Output of a DFT surrogate (not calculations):

[ML-r2SCAN] SiB2CS2 (space group P3m1, no. 156), (0001) slab, from the bulk band edges: ionization potential = 5.31 eV
[ML-r2SCAN] Ga2GeO5 (space group Pnnm), (101) surface, from the bulk band edges: ionization potential = 7.95 eV